ML estimates

LaW₂₄Al₆Ge₂₄ (100) surface (space group P4̄2m) by ML-r²SCAN => vacuum work function 4.42 eV
Hf₃Sn₂ (100) surface (space group P4/mbm) by an ML model of the study of adsorption in HSE06+D4 (starting from r2SCAN's structures) => hydrogen adsorption energy E_ads at the HSE06-D4 level -1.36 eV
ScYTe₃ (100) surface (space group Pnma), from the bulk band edges by ML-r2SCAN+rVV10 => valence band maximum below the vacuum level 5.27 eV
amorphous Y–Al–Hf–Ti–O (12.7 at.% Y, 10.8 at.% Al, 8.2 at.% Hf, 5.6 at.% Ti and 62.8 at.% O) by ML-r2SCAN with HSE06's shift (remark: a learned potential made the glass; this method failed a lab check) => estimated Tauc gap 4.51 eV
TaV2Tc2 (space group Cmcm) by ML-r²SCAN => bulk modulus K 258 GPa
P43212 SiO2(101) on R-3m Sr2NI(10-14) by ML-r2SCAN+rVV10 (remark: this method failed a lab check) => work of separation 1.69 J/m²
amorphous Al–Si–Ti–O (21.8 at.% Al, 10.7 at.% Si, 4.4 at.% Ti and 63 at.% O) by an ML model of a learned potential => density 2.75 g/cm^3
amorphous B–Al–Zr–O (21.2 at.% B, 9.6 at.% Al, 7.7 at.% Zr and 61.5 at.% O) by ML-r2SCAN+rVV10 (remark: a learned potential made the glass) => E 80 GPa
amorphous Al60Mg40 oxide by ML-r²SCAN (remark: a learned potential made the glass) => estimated electronic gap counting tail states 3.75 eV
Zn₃Hf₂N₃ (011̄2) surface (space group R3̄m) by ML-r²SCAN => specific surface energy 1.18 J/m²
1L SnO/ZrSiSe interface by ML-r2SCAN+rVV10 => unrelaxed work of separation W_sep 0.34 J/m²
1L SnO/NbS₂ interface by ML-r2SCAN+rVV10 => unrelaxed work of separation W_sep 0.30 J/m²
ordered Hf₀.₅Zr₀.₂Ti₀.₃NbS₃N (space group R3m) by ML-r²SCAN => shear modulus 29.9 GPa
La₆Sc₉Zn₄Cu₃Rh₆ (space group P4̄2m) by ML-r²SCAN => formation enthalpy -0.54 eV atom⁻¹
amorphous Ge38In18Zr44 by ML-r2SCAN+rVV10 (remark: a learned potential made the glass) => density 6.76 g/cm^3
Si-terminated Ti₃SiC₂(0001) (312 MAX type) with an Ag(111) overlayer by ML-r2SCAN+rVV10 (remark: this method failed a lab check) => work of separation 2.29 J/m²